Estimated by a model fitted to DFT

monoclinic CuAl(10$\bar{1}$)/Cu3Au-type PaIr$_{3}$(100) stack by estimated r2SCAN+rVV10 → interfacial work of separation 5.14 J/m^2
Sb(0001) on OsO2(101) (rutile structure) by estimated r2SCAN+rVV10 (remark: this method has passed no lab check, and failed one on pairs that react) → interfacial work of separation 0.88 J/m^2
Fd-3m LaNi2(100) on Pnma Ca2Sn(001) by estimated r2SCAN+rVV10 (remark: this method failed a lab check: work of separation) → interfacial work of separation 1.78 J/m^2
hexagonal SrAg$_{5}$(11$\bar{2}$1)/wolframite indium niobate (010) stack by estimated r2SCAN+rVV10 (remark: this method failed a lab check: work of separation) → interfacial work of separation 1.33 J/m^2
hexagonal dysprosium(10$\bar{1}$1)/rhombohedral RbDyO$_{2}$(10$\bar{1}$1) stack by estimated r2SCAN+rVV10 (remark: this method failed a lab check: work of separation) → interfacial work of separation 1.28 J/m^2
orthorhombic barium zinc oxysulfide (001)/hexagonal lithium phosphide (10$\bar{1}$0) stack by estimated r2SCAN+rVV10 → interfacial work of separation 0.37 J/m^2
cadmium(0001)/BaO-ended barium zirconate (001) interface by estimated r2SCAN+rVV10 (remark: this method failed a lab check: a work of adhesion's change between two substrates) → interfacial work of separation 0.63 J/m^2
Fm-3m YSb(100) on P4/mmm CoPt(100) by estimated r2SCAN+rVV10 → interfacial work of separation 2.71 J/m^2
Pm-3m ThRh3(100) on Pm-3m MgAu(100) by estimated r2SCAN+rVV10 → interfacial work of separation 3.65 J/m^2
scandium(0001)/Co-ended cobalt monosilicide (111) interface by estimated r2SCAN+rVV10 (remark: this method has passed no lab check, and failed one on pairs that react) → interfacial work of separation 3.78 J/m^2
hexagonal rhenium(10$\bar{1}$1)/fcc silver(111) stack by estimated r2SCAN+rVV10 → interfacial work of separation 3.44 J/m^2
P63/mmc CuS(0001) on Fd-3m C(111) by estimated r2SCAN+rVV10 (remark: this method failed a lab check: work of separation) → interfacial work of separation 2.66 J/m^2
Pt$_{3}$Sn(111)/hafnium silicate (101) interface by estimated r2SCAN+rVV10 (remark: this method failed a lab check: a work of adhesion's change between two substrates) → interfacial work of separation 1.31 J/m^2
cubic LaMg$_{2}$(110)/cubic ruthenium aluminide (100) stack by estimated r2SCAN+rVV10 → interfacial work of separation 4.23 J/m^2
monoclinic arsenic trisulfide (010)/cubic germanium telluride (111) stack by estimated r2SCAN+rVV10 → interfacial work of separation 0.31 J/m^2
Cu3Au(111) on Ta2C(01−11) (anti-CdI2 structure) by estimated r2SCAN+rVV10 (remark: this method has passed no lab check, and failed one on pairs that react) → interfacial work of separation 3.13 J/m^2